Estimated by a model fitted to DFT

When Pm-3m NdCd(111) on I4/mmm MoSi2(001) is calculated with ML-estimated r2SCAN+rVV10, the work of separation (WoS) is 2.7 J/m². When Pt₂Si₃(0001) grown on V₂GaC(0001) is calculated with ML-estimated r2SCAN+rVV10, the work of separation (WoS) is 4.24 J/m². We ran ML-estimated r2SCAN+rVV10 on Pm-3m NiAl(111) on Pm-3n Mo3Ga(111) and found that its work of separation (WoS) is 5.06 J/m². We ran ML-estimated r2SCAN+rVV10 on R-3m BaNiF6(10-10) on F-43m ZnS(110) and found that its work of separation (WoS) is 0.27 J/m². When GdSb(100) grown on Nb₄N₅(100) is calculated with ML-estimated r2SCAN+rVV10, the work of separation (WoS) is 1.83 J/m². When trigonal La₂O₃(01-11) grown on PbTi₃O₇(101) is calculated with ML-estimated r2SCAN+rVV10, the work of separation (WoS) is 1.18 J/m². We ran ML-estimated r2SCAN+rVV10 on As(0001) grown on Ti₂O(0001) and found that its work of separation (WoS) is 2.67 J/m². When AgMg(110) bonded to Ni₂Si(101) is calculated with ML-estimated r2SCAN+rVV10 (remark: this method has passed no lab check, and failed one on pairs that react), the interfacial cleavage energy is 2.58 J/m². We ran ML-estimated r2SCAN+rVV10 on 6H SiC(0001)B grown on RbHoO₂(0001) and found that its work of separation (WoS) is 0.8 J/m². When Pnma Ru2Si(001) on P63/mmc Ru(10-11) is calculated with ML-estimated r2SCAN+rVV10, the work of separation (WoS) is 4.88 J/m². We ran ML-estimated r2SCAN+rVV10 on HoTl(110) grown on RbSmS₂(10-14) (remark: this method failed a lab check: work of separation) and found that its work of separation (WoS) is 1.1 J/m². We ran ML-estimated r2SCAN+rVV10 on Ir(111) grown on ScB₂(0001) and found that its work of separation (WoS) is 5.41 J/m². We ran ML-estimated r2SCAN+rVV10 on Tl(0001) bonded to Nb-terminated NbB₂(0001) (remark: this method has passed no lab check, and failed one on pairs that react) and found that its interfacial cleavage energy is 2.39 J/m². We ran ML-estimated r2SCAN+rVV10 on AuSn₄(001) grown on tetragonal GeO₂(110) (remark: this method failed a lab check: work of separation) and found that its work of separation (WoS) is 0.74 J/m². We ran ML-estimated r2SCAN+rVV10 on CuPd(110) bonded to ReB₂(11−20) (remark: this method has passed no lab check, and failed one on pairs that react) and found that its interfacial cleavage energy is 4.3 J/m². We ran ML-estimated r2SCAN+rVV10 on Fm-3m Pd(111) on P-6m2 MoC(10-10) and found that its work of separation (WoS) is 4.57 J/m². When HfMo₂(100) grown on Os(10-10) is calculated with ML-estimated r2SCAN+rVV10, the work of separation (WoS) is 5.68 J/m². We ran ML-estimated r2SCAN+rVV10 on RbLuO₂(0001) grown on TiO₂(110) (P4₂/mnm) and found that its work of separation (WoS) is 0.6 J/m². When Fm-3m ZrB12(111) on Fd-3m TiW(100) [bcc (100)] is calculated with ML-estimated r2SCAN+rVV10, the work of separation (WoS) is 5.59 J/m². When LaCd(110) grown on ZrSe₃(001) is calculated with ML-estimated r2SCAN+rVV10 (remark: this method failed a lab check: work of separation), the work of separation (WoS) is 2.05 J/m². When Ni₃C(01-12) grown on BP(110) is calculated with ML-estimated r2SCAN+rVV10 (remark: this method failed a lab check: work of separation), the work of separation (WoS) is 3.34 J/m². We ran ML-estimated r2SCAN+rVV10 on TiAl₃(112) grown on ZnPtF₆(01-12) (remark: this method failed a lab check: work of separation) and found that its work of separation (WoS) is 3.38 J/m². We ran ML-estimated r2SCAN+rVV10 on CuAu(001) grown on GaP(100) (remark: this method failed a lab check: work of separation) and found that its work of separation (WoS) is 2.49 J/m². We ran ML-estimated r2SCAN+rVV10 on Ti₂AlN(0001) grown on Ta₃N₅(001) (remark: this method failed a lab check: work of separation) and found that its work of separation (WoS) is 4.77 J/m².